Estimated by a model fitted to DFT

Compound & Symmetry & Case & Functional & Result \\
\hline
diamond-cubic Ge & Fd-3m & interstitial Ge next to interstitial Li & estimated HSE06 hybrid DFT & association energy (Ge$_{i}^{0}$ + Li$_{i}^{+1}$ + 2 e⁻ → (Ge$_{i}$–Li$_{i}$)$^{-1}$, positive means attraction) 0.64 eV \\
InGaZnO$_4$ & No. 10 & N–Ti complex (N$_{O}$–Ti$_{In}$), ordered alloy phase & ML-estimated HSE06 hybrid DFT & association energy (N$_{O}^{+5}$ + Ti$_{In}^{+1}$ → (N$_{O}$–Ti$_{In}$)$^{+6}$, positive means attraction) -1.23 eV \\
MgO & Fm-3m & Y on Mg's site next to interstitial O & ML-HSE06 hybrid DFT & association energy (neutral pair from neutral constituents, positive means attraction) 2.44 eV \\
bixbyite Sc$_2$O$_3$ & - & C–Re complex (C$_{Sc}$–Re$_{Sc}$) & ML-estimated HSE06 hybrid DFT & association energy (C$_{Sc}^{+1}$ + Re$_{Sc}^{+2}$ → (C$_{Sc}$–Re$_{Sc}$)$^{+3}$, positive means attraction) 0.64 eV \\
monoclinic HfO$_2$ & - & Cr–F complex (Cr$_{i}$–F$_{i}$) & ML-predicted HSE06 hybrid DFT & association energy (neutral pair from neutral constituents, positive means attraction) 3.06 eV \\
bixbyite In$_2$O$_3$ & - & S–Ti complex (S$_{O}$–Ti$_{In}$) & surrogate HSE06 hybrid DFT & association energy (neutral pair from neutral constituents, positive means attraction) 0.05 eV \\
CdTe & - & I–Se complex (I$_{Te}$–Se$_{Te}$) & ML-HSE06 hybrid DFT & association energy (neutral pair from neutral constituents, positive means attraction) 0.06 eV \\
α-quartz SiO$_2$ & No. 154 & Lu–Fe complex (Lu$_{Si}$–Fe$_{i}$) & ML-predicted HSE06 hybrid DFT & association energy (Lu$_{Si}^{-1}$ + Fe$_{i}^{+1}$ → (Lu$_{Si}$–Fe$_{i}$)$^{0}$, positive means attraction) 1.56 eV \\
cubic diamond (C) & - & Al–F complex (Al$_{C}$–F$_{i}$) & ML-HSE06 hybrid DFT & association energy (Al$_{C}^{+1}$ + F$_{i}^{-1}$ → (Al$_{C}$–F$_{i}$)$^{0}$, positive means attraction) 2.94 eV \\
ZnO & - & C–Cl complex (C$_{O}$–Cl$_{O}$) & surrogate HSE06 hybrid DFT & association energy (C$_{O}^{0}$ + Cl$_{O}^{+1}$ → (C$_{O}$–Cl$_{O}$)$^{+1}$, positive means attraction) 0.23 eV \\
Si & - & Bi–Co complex (Bi$_{Si}$–Co$_{i}$) & ML-estimated HSE06 hybrid DFT & association energy (n-type limit, E$_F$ = E$_c$, positive means attraction) 0.24 eV \\
cubic Y$_2$O$_3$ & - & Be–vacancy complex (Be$_{Y}$–V$_{Y}$) & ML-estimated HSE06 hybrid DFT & association energy (Be$_{Y}^{-1}$ + V$_{Y}^{0}$ → (Be$_{Y}$–V$_{Y}$)$^{-1}$, positive means attraction) 1.01 eV \\
ZnTe & - & C–Ta complex (C$_{Te}$–Ta$_{Zn}$) & surrogate HSE06 hybrid DFT & association energy (neutral pair from neutral constituents, positive means attraction) 2.11 eV \\
tetragonal SnO & - & Ge–Zr complex (Ge$_{Sn}$–Zr$_{Sn}$) & surrogate HSE06 hybrid DFT & association energy (Ge$_{Sn}^{0}$ + Zr$_{Sn}^{0}$ → (Ge$_{Sn}$–Zr$_{Sn}$)$^{0}$, positive means attraction) 0.03 eV \\
β-Si$_3$N$_4$ & No. 176 & Hf–Mn complex (Hf$_{Si}$–Mn$_{i}$) & ML-HSE06 hybrid DFT & association energy (Hf$_{Si}^{0}$ + Mn$_{i}^{+1}$ → (Hf$_{Si}$–Mn$_{i}$)$^{+1}$, positive means attraction) 0.56 eV \\
θ-Al$_2$O$_3$ & - & H–N complex (H$_{i}$–N$_{i}$) & estimated HSE06 hybrid DFT & association energy (neutral pair from neutral constituents, positive means attraction) 4.23 eV \\